Machine-learning estimates for materials that may not exist (not simulated directly):

When intermetallic Pd6Sn2Mg in P-62m is calculated with ML-r²SCAN, the bulk modulus of elasticity is 134 GPa.
We ran ML-r²SCAN on intermetallic Na3Ca5Bi6 in R3 and found that its bulk modulus of elasticity is 31 GPa.
When InRhGaO5 in P-1 is calculated with ML-r2SCAN+U, the bulk modulus of elasticity is 172 GPa.
We ran ML-r²SCAN on barium calcium hafnium oxide (BaCaHfO4) in I4mm and found that its bulk modulus of elasticity is 125 GPa.
We ran ML-r²SCAN on Ca3Ag4Hg2P3 in P63/mmc and found that its bulk modulus of elasticity is 60 GPa.
When Ca3K4Al4 in Immm is calculated with ML-r²SCAN, the bulk modulus of elasticity is 17 GPa.
We ran ML-r²SCAN on intermetallic BaIn3Ga in I4mm and found that its bulk modulus of elasticity is 44 GPa.
When intermetallic LaZnAl in P-4m2 is calculated with ML-r²SCAN, the bulk modulus of elasticity is 58 GPa.
We ran ML-r2SCAN+rVV10 on Ge4S5 in C2/m and found that its bulk modulus of elasticity is 34 GPa.
When NiIn2SO6 in R3 is calculated with ML-r2SCAN+U, the bulk modulus of elasticity is 113 GPa.
We ran ML-r²SCAN on intermetallic Sc3Fe3Co in P2_1 and found that its bulk modulus of elasticity is 92 GPa.
We ran ML-r²SCAN on Ir5Rh in C2/m and found that its bulk modulus of elasticity is 329 GPa.
When Ti3Co3Ag3MoO13 in Cmcm is calculated with ML-r2SCAN+U, the bulk modulus of elasticity is 147 GPa.
We ran ML-r2SCAN+U on Na4Mn2(P2O7)F6 in P2/c and found that its bulk modulus of elasticity is 51 GPa.
When barium magnesium hydride (Ba2Mg3H10) in C2/m is calculated with ML-r2SCAN+rVV10, the bulk modulus of elasticity is 41 GPa.
We ran ML-r2SCAN+U on lithium silver cobalt oxide (LiAgCo2O4) in P6_3/mmc and found that its bulk modulus of elasticity is 161 GPa.